Formula	Space group	Method	Result
monolayer SnSe on Cu(100)	-	ML-r²SCAN+rVV10	work of separation without relaxation 1.19 J m⁻²
Ce4ThZr3In7B2Mo4	P3m1	ML-r²SCAN	predicted Eg 0.00 eV